Q: What does ML-r2SCAN+rVV10 give for Bi3Y8AsTe4 (R-3m)?
A: The lowest bare plasma energy over all polarisations is 3.48 eV.

Q: What does ML-DFT-r2SCAN give for Rh3InZn11La8 (R3m)?
A: The lowest bare plasma energy over all polarisations is 2.16 eV.

Q: What does ML-DFT-r2SCAN give for Pt2TiGe4 (R-3)?
A: The lowest bare plasma energy over all polarisations is 1.76 eV.

Q: What does ML-DFT-r2SCAN give for Ta11LaCa2N10 (P2/m)?
A: The lowest bare plasma energy over all polarisations is 1.67 eV.

Q: What does ML-DFT-r2SCAN give for Zn7Pt4Y3 (C2/m)?
A: The lowest bare plasma energy over all polarisations is 3.04 eV.

Q: What does ML-DFT-r2SCAN give for BaMgIn6 (P4/mmm)?
A: The lowest bare plasma energy over all polarisations is 3.06 eV.

Task: estimate the ML-DFT-r2SCAN result for NiNbBaAs2 (I-4m2).
Answer: lowest bare plasma energy over all polarisations 1.66 eV

Q: What does ML-DFT-r2SCAN give for ZrRhAuZn (Pmmm)?
A: The lowest bare plasma energy over all polarisations is 3.67 eV.

Q: What does ML-DFT-r2SCAN give for Zn3ScLa2 (P6_3/mmc)?
A: The lowest bare plasma energy over all polarisations is 2.77 eV.

Task: estimate the ML-DFT-r2SCAN result for Zr2C (P-3m1).
Answer: lowest bare plasma energy over all polarisations 2.58 eV

Q: What does ML-DFT-r2SCAN give for TiGa2Si2Pt10 (Pm)?
A: The lowest bare plasma energy over all polarisations is 2.41 eV.

Task: estimate the ML-DFT-r2SCAN result for ordered Mo3Zn0.5Mg0.5 (Cmmm).
Answer: lowest bare plasma energy over all polarisations 3.32 eV

Task: estimate the ML-DFT-r2SCAN result for GaAlHfGe (P-1).
Answer: lowest bare plasma energy over all polarisations 4.22 eV

Task: estimate the ML-r2SCAN+rVV10 result for Bi12GaAlTh5Y5 (Cmmm).
Answer: lowest bare plasma energy over all polarisations 2.57 eV

Task: estimate the ML-DFT-r2SCAN result for W2Cu8Si (C2/m).
Answer: lowest bare plasma energy over all polarisations 3.33 eV

Task: estimate the ML-DFT-r2SCAN result for Ca2RhZn3 (P63/mmc).
Answer: lowest bare plasma energy over all polarisations 3.92 eV

Q: What does ML-DFT-r2SCAN give for ordered Mg1.5Zn0.5Hf (C2/c)?
A: The lowest bare plasma energy over all polarisations is 2.75 eV.

Q: What does ML-DFT-r2SCAN give for RhLa2N4 (Ibam)?
A: The lowest bare plasma energy over all polarisations is 1.29 eV.

Task: estimate the ML-DFT-r2SCAN result for Co3Pt4Mg (I4/mmm).
Answer: lowest bare plasma energy over all polarisations 4.59 eV

Q: What does ML-DFT-r2SCAN give for ZrHfP (Fmmm)?
A: The lowest bare plasma energy over all polarisations is 2.67 eV.

Q: What does ML-DFT-r2SCAN give for Ag3Pt9B5 (P-62m)?
A: The lowest bare plasma energy over all polarisations is 3.02 eV.

Q: What does ML-DFT-r2SCAN give for Zn6Ni6Mn (Immm)?
A: The lowest bare plasma energy over all polarisations is 3.81 eV.

Task: estimate the ML-DFT-r2SCAN result for Fe2MnGe10 (Cmcm).
Answer: lowest bare plasma energy over all polarisations 1.55 eV

Task: estimate the ML-DFT-r2SCAN result for MgGa2SiNiPd11 (Amm2).
Answer: lowest bare plasma energy over all polarisations 3.22 eV

Q: What does ML-DFT-r2SCAN give for Pd3Li2Ca (P4/mmm)?
A: The lowest bare plasma energy over all polarisations is 5.01 eV.

Task: estimate the ML-DFT-r2SCAN result for SrAu10Ag (Pmmm).
Answer: lowest bare plasma energy over all polarisations 4.58 eV

Task: estimate the ML-DFT-r2SCAN result for Bi2IrTi6 (P-62m).
Answer: lowest bare plasma energy over all polarisations 1.36 eV

Q: What does ML-DFT-r2SCAN give for Co5Ba2S5 (Amm2)?
A: The lowest bare plasma energy over all polarisations is 0.50 eV.

Task: estimate the ML-DFT-r2SCAN result for Pt2SnSb3 (Pm).
Answer: lowest bare plasma energy over all polarisations 2.83 eV

Task: estimate the ML-DFT-r2SCAN result for Al6Pd3Fe2Li (P4mm).
Answer: lowest bare plasma energy over all polarisations 2.78 eV

Task: estimate the ML-DFT-r2SCAN result for PtInSb (I4_1md).
Answer: lowest bare plasma energy over all polarisations 3.35 eV

Q: What does ML-DFT-r2SCAN give for Zn2Pt7Ac3 (R-3m)?
A: The lowest bare plasma energy over all polarisations is 2.81 eV.